| compound | symmetry | system | functional | formation energy [eV] |
|---|---|---|---|---|
| Zr5O2N4I4 | P-3m1 | neutral O vacancy, O-rich | ML-r2SCAN+rVV10 | 5.76 |
| Ga2 Nb1 | Cmmm, no. 65 | neutral Ga monovacancy, Ga-rich growth conditions | ML-r2SCAN | 1.57 |
| Fe2 S1 Zr3 | P4_132, no. 213 | neutral S monovacancy, S-rich growth conditions | ML-r2SCAN | 4.37 |
| N6 Sc1 Zr4 | C2/m, no. 12 | neutral N monovacancy, N-rich growth conditions | ML-r2SCAN | 3.72 |
| N1 O1 Sc1 Zr1 | P6_3/mmc, no. 194 | neutral N monovacancy, N-rich growth conditions | ML-r2SCAN | 4.56 |
| Ga1 Nb4 Si1 | P4/mcc, no. 124 | neutral Si monovacancy, Si-rich growth conditions | ML-r2SCAN | 3.67 |
| Mg2Cu3I8 | P21/m | neutral Mg vacancy, Mg-rich | ML-r2SCAN+rVV10 | 3.58 |
| Ni3Mn2GeO8 | R3m | neutral O vacancy, O-rich | ML-r2SCAN+U | 3.46 |
| Hg2As3P | P212121 | neutral As vacancy, As-rich | ML-r2SCAN+rVV10 | 1.30 |
| Pd1 S1 Se2 Y4 | P2/m, no. 10 | neutral S monovacancy, S-rich growth conditions | ML-r2SCAN | 4.93 |
| Mg2 O8 Ta2 Ti1 | C2/c, no. 15 | neutral Ti monovacancy, Ti-rich growth conditions | ML-r2SCAN+U | 0.87 |
| O10 P2 Sr2 U1 | P-1, no. 2 | neutral P monovacancy, P-rich growth conditions | ML-r2SCAN | 12.39 |
| Be1 In1 N2 | R-3m, no. 166 | neutral N monovacancy, N-rich growth conditions | ML-r2SCAN | -0.78 |
| Pd1 Rb2 S12 Si5 | P4/nbm, no. 125 | neutral S monovacancy, S-rich growth conditions | ML-r2SCAN | 1.85 |
| N4 Nb3 Y1 | P-6m2, no. 187 | neutral N monovacancy, N-rich growth conditions | ML-r2SCAN | 3.61 |
| Hf35 Sb25 Zn12 | C2/m, no. 12 | neutral Zn monovacancy, Zn-rich growth conditions | ML-r2SCAN | 0.43 |
| Ag1 B3 Zr2 | R3m, no. 160 | neutral Zr monovacancy, Zr-rich growth conditions | ML-r2SCAN | 3.92 |
| Ga1 Mg2 Pd3 | R-3m, no. 166 | neutral Pd monovacancy, Pd-rich growth conditions | ML-r2SCAN | 1.87 |
| Fe1 Mn1 Ru2 | Pmm2, no. 25 | neutral Fe monovacancy, Fe-rich growth conditions | ML-r2SCAN | 2.06 |
| Bi1 Ga1 In5 | P4/mmm, no. 123 | neutral Ga monovacancy, Ga-rich growth conditions | ML-r2SCAN | 0.03 |
| Ba1 K1 N1 | Pnma, no. 62 | neutral N monovacancy, N-rich growth conditions | ML-r2SCAN | 1.12 |
| nickel monoaluminide | Pm-3m, no. 221 | neutral Ni monovacancy, Ni-rich growth conditions | ML-r2SCAN | 1.08 |
| Co5 Ge3 | C2/c, no. 15 | neutral Co monovacancy, Co-rich growth conditions | ML-r2SCAN | 0.17 |
| lanthanum vanadate | I4_1/a, no. 88 | neutral O monovacancy, O-rich growth conditions | ML-r2SCAN | 5.23 |
| Hf1 Ni3 O5 | Cm, no. 8 | neutral O monovacancy, O-rich growth conditions | ML-r2SCAN | 4.48 |
| Ni3 Sb4 Ti1 | P4/mmm, no. 123 | neutral Ti monovacancy, Ti-rich growth conditions | ML-r2SCAN | 1.34 |
| La2CdTiO6 | P21/c | neutral O vacancy, O-rich | ML-r2SCANh | 4.90 |
| Ba2 N3 Nb1 | C2/c, no. 15 | neutral N monovacancy, N-rich growth conditions | ML-r2SCAN | 3.50 |
| Fe1 Si1 V1 | Amm2, no. 38 | neutral Fe monovacancy, Fe-rich growth conditions | ML-r2SCAN | 1.50 |
| K2 Pb2 Se3 | I2_13, no. 199 | neutral Se monovacancy, Se-rich growth conditions | ML-r2SCAN+rVV10 | 2.55 |
| Ba2 Ga1 Si3 Zn4 | P-4m2, no. 115 | neutral Ga monovacancy, Ga-rich growth conditions | ML-r2SCAN | 0.73 |
| C2 Nb4 Si1 | Cmcm, no. 63 | neutral Si monovacancy, Si-rich growth conditions | ML-r2SCAN | 2.41 |